Ba14Ca2Sn7SbAu16 (Cmcm) / ML-DFT-r2SCAN / mean imaginary dielectric constant ε₂ due to interband transitions at wavelengths of 800 to 2500 nm: 20
GaIn2Au2 (P21/m) / ML-DFT-r2SCAN / mean imaginary dielectric constant ε₂ due to interband transitions at wavelengths of 800 to 2500 nm: 55
Cd2Ni2Tm (I4/mmm) / ML-DFT-r2SCAN / mean imaginary dielectric constant ε₂ due to interband transitions at wavelengths of 800 to 2500 nm: 36
RuNb3Sc2 (Cmmm) / ML-DFT-r2SCAN / mean imaginary dielectric constant ε₂ due to interband transitions at wavelengths of 800 to 2500 nm: 48
ZnIrW (Pnma) / ML-DFT-r2SCAN / mean imaginary dielectric constant ε₂ due to interband transitions at wavelengths of 800 to 2500 nm: 27
Y3CIn (P4/mbm) / ML-DFT-r2SCAN / mean imaginary dielectric constant ε₂ due to interband transitions at wavelengths of 800 to 2500 nm: 18
Ba2SrC3Au4 (C2/m) / ML-DFT-r2SCAN / mean imaginary dielectric constant ε₂ due to interband transitions at wavelengths of 800 to 2500 nm: 16
NiPt4Cu5 (P4/mmm) / ML-DFT-r2SCAN / mean imaginary dielectric constant ε₂ due to interband transitions at wavelengths of 800 to 2500 nm: 41
strontium digallide (P4/nmm) / ML-DFT-r2SCAN / mean imaginary dielectric constant ε₂ due to interband transitions at wavelengths of 800 to 2500 nm: 16
Au10Ag5Zn4Mg (P-42m) / ML-DFT-r2SCAN / mean imaginary dielectric constant ε₂ due to interband transitions at wavelengths of 800 to 2500 nm: 26
CuZn3Hf4 (Pmmm) / ML-DFT-r2SCAN / mean imaginary dielectric constant ε₂ due to interband transitions at wavelengths of 800 to 2500 nm: 30
ZnPdZr5 (P4/mmm) / ML-DFT-r2SCAN / mean imaginary dielectric constant ε₂ due to interband transitions at wavelengths of 800 to 2500 nm: 49
Sn3AlSb3 (Pnma) / ML-r2SCAN+rVV10 / mean imaginary dielectric constant ε₂ due to interband transitions at wavelengths of 800 to 2500 nm: 51
Ta8GaSi7Tc8 (Ima2) / ML-DFT-r2SCAN / mean imaginary dielectric constant ε₂ due to interband transitions at wavelengths of 800 to 2500 nm: 30
Sc5C2 (P21/m) / ML-DFT-r2SCAN / mean imaginary dielectric constant ε₂ due to interband transitions at wavelengths of 800 to 2500 nm: 22
SnAl2Ag8 (C2/m) / ML-DFT-r2SCAN / mean imaginary dielectric constant ε₂ due to interband transitions at wavelengths of 800 to 2500 nm: 34
MnIr2Al6 (P-31m) / ML-r2SCAN+rVV10 / mean imaginary dielectric constant ε₂ due to interband transitions at wavelengths of 800 to 2500 nm: 27
NiAg2Mg (Fm-3m) / ML-DFT-r2SCAN / mean imaginary dielectric constant ε₂ due to interband transitions at wavelengths of 800 to 2500 nm: 23
Ti5Si3SnPIr2 (P4/mmm) / ML-DFT-r2SCAN / mean imaginary dielectric constant ε₂ due to interband transitions at wavelengths of 800 to 2500 nm: 37
Ir3Ca5C6 (Im-3m) / ML-DFT-r2SCAN / mean imaginary dielectric constant ε₂ due to interband transitions at wavelengths of 800 to 2500 nm: 10
SrSc3As3 (P21/m) / ML-DFT-r2SCAN / mean imaginary dielectric constant ε₂ due to interband transitions at wavelengths of 800 to 2500 nm: 9
Ti2Si2Ni4Rh (Imm2) / ML-DFT-r2SCAN / mean imaginary dielectric constant ε₂ due to interband transitions at wavelengths of 800 to 2500 nm: 32
RuTaGe (I4mm) / ML-DFT-r2SCAN / mean imaginary dielectric constant ε₂ due to interband transitions at wavelengths of 800 to 2500 nm: 22
Mg2Co4NiAs6Pd8 (P312) / ML-DFT-r2SCAN / mean imaginary dielectric constant ε₂ due to interband transitions at wavelengths of 800 to 2500 nm: 37